Estimates for ideal, clean interfaces

According to ML-estimated r²SCAN+rVV10, a film of rhombohedral AgScO2(0001) on cubic SnF3(111) has a W_sep of 1.22 J m-2.
At the ML-estimated r²SCAN+rVV10 level, P6322 Ni3N(10-11) on P-3m1 Tm2O2S(0001) (remark: this method failed a lab check: work of separation) shows a W_sep of 1.96 J m-2.
According to ML-estimated r²SCAN+rVV10, a film of cubic BaS(100) on zinc-blende BeTe(100) has a W_sep of 0.76 J m-2.
At the ML-estimated r²SCAN+rVV10 level, a film of cubic RuAl(100) on tetragonal CuAlS2(101) (remark: this method failed a lab check: work of separation) shows a W_sep of 2.88 J m-2.
According to ML-estimated r²SCAN+rVV10, a film of trigonal MgAl2C2(0001) on hexagonal InGaO3(0001) has a W_sep of 1.53 J m-2.
According to ML-estimated r²SCAN+rVV10, Fm-3m TiN(100) on R-3m RbSmO2(0001) (remark: this method failed a lab check: work of separation) has a W_sep of 0.26 J m-2.
According to ML-estimated r²SCAN+rVV10, a film of cubic YPd3(111) on orthorhombic Ag3Sn(100) has a W_sep of 2.69 J m-2.
According to ML-estimated r²SCAN+rVV10, an Ir(111)/PbWO4(101) stack (remark: this method failed a lab check: a work of adhesion's change between two substrates) has a W_sep of 0.79 J m-2.
At the ML-estimated r²SCAN+rVV10 level, a film of cubic SrHg(100) on cubic Ca(100) shows a W_sep of 1.82 J m-2.
At the ML-estimated r²SCAN+rVV10 level, Fm-3m Co2MnGe(100) on Pm-3m TbHg(100) shows a W_sep of 3.77 J m-2.
According to ML-estimated r²SCAN+rVV10, I4/mmm WSi2(001) on F-43m SiC(100) (remark: this method failed a lab check: work of separation) has a W_sep of 3.91 J m-2.
According to ML-estimated r²SCAN+rVV10, a film of tetragonal Ta2B(101) on orthorhombic RuP2(010) (remark: this method failed a lab check: work of separation) has a W_sep of 3.62 J m-2.
According to ML-estimated r²SCAN+rVV10, a Li(110)/B-terminated YB2(0001) stack (remark: this method has passed no lab check, and failed one on pairs that react) has a W_sep of 4.13 J m-2.
According to ML-estimated r²SCAN+rVV10, a film of hexagonal Hf5Si3(10-11) on hexagonal Sc5Ge3(10-10) has a W_sep of 2.92 J m-2.
According to ML-estimated r²SCAN+rVV10, R32 Ni3Se2(10-11) on I41/amd ZrSiO4(110) (remark: this method failed a lab check: work of separation) has a W_sep of 0.41 J m-2.
At the ML-estimated r²SCAN+rVV10 level, a film of orthorhombic SrZrO3(010) on rhombohedral Ba2BiSbO6(01-12) shows a W_sep of 1.6 J m-2.
At the ML-estimated r²SCAN+rVV10 level, a film of monoclinic Ta6S(001) on cubic LaNi2(110) shows a W_sep of 3.85 J m-2.
At the ML-estimated r²SCAN+rVV10 level, a film of corundum-type Mg4Nb2O9(0001) on rhombohedral MgTiO3(0001) shows a W_sep of 2.59 J m-2.
According to ML-estimated r²SCAN+rVV10, I4/mcm Nb5Si3(100) on R-3m NaInS2(10-11) (remark: this method failed a lab check: work of separation) has a W_sep of 2.03 J m-2.
According to ML-estimated r²SCAN+rVV10, a film of tetragonal Hf2Si(101) on tetragonal BPO4(100) (remark: this method failed a lab check: work of separation) has a W_sep of 0.88 J m-2.
At the ML-estimated r²SCAN+rVV10 level, Fd-3m MgSc2S4(110) on I-42d CuGaS2(110) shows a W_sep of 0.67 J m-2.
At the ML-estimated r²SCAN+rVV10 level, a film of cubic HfRu(110) on cubic CoSi(110) shows a W_sep of 4.21 J m-2.
According to ML-estimated r²SCAN+rVV10, a film of cubic FeCo(110) on β-Lu2Si2O7(110) (remark: this method failed a lab check: work of separation) has a W_sep of 1.13 J m-2.
At the ML-estimated r²SCAN+rVV10 level, a film of monoclinic Co2Al9(101) on trigonal CaMg2Bi2(0001) (remark: this method failed a lab check: work of separation) shows a W_sep of 1.44 J m-2.